Approximate values: calculated results with some random noise added.

The approximate DFT-HSE06 number for the metastable (2+/1+) charge transition level below the CBM of the C–vacancy complex (C<sub>N</sub>–Va<sub>Ga</sub>) in wurtzite GaN (remark: C_N–v_Ga(+2) can rearrange into a lower defect; C_N–v_Ga can rearrange into a lower defect) is 0.85 eV.
With approximate DFT-HSE06, the metastable (0/1-) charge transition level below the CBM for the Zr–Cu complex (Zr<sub>Hf</sub>–Cu<sub>i</sub>) in baddeleyite-type HfO<sub>2</sub> is 1.13 eV.
This section concerns Ir3Nb on amorphous Al2O3 (remark: a learned potential made the glass), whose unrelaxed work of adhesion in approximate DFT-r2SCAN is about 2.04 J/m2.
In this work, the (1+/0) charge transition level below the CBM for Be on B's site next to Be on B's site in h-BN (P63/mmc) at the approximate DFT-HSE06 level is 5.83 eV.
For a system consisting of phosphorus substituted for germanium or silicon at the interface of Ge grown on Si(001) (1.69·10¹⁴ at./cm²), the approximate DFT-HSE06 E<sub>seg</sub> (from bulk Si) is 0.1 eV.
With the approximate DFT-r2SCAN functional, the upper limit on E<sub>mig</sub> for 3D diffusion for La migration by the interstitial mechanism in HfO2 (Pca21, polar orthorhombic, charge +3) (remark: In r2SCAN a form with the displaced host atom further from the guest, or the host further rearranged, lies up to 0.3 eV below the lowest compact form; The r2SCAN search in 96 sites also met a path whose top is at only about 2.9 eV) works out to about 4.09 eV.
With approximate r2SCAN (Ansatz, mesh ang: 32), the ΔE<sub>seg</sub> per defect for a 2-fold supercell of the cobalt Σ3(111) grain boundary containing interstitial nitrogen at position 1 is 0.1 eV.
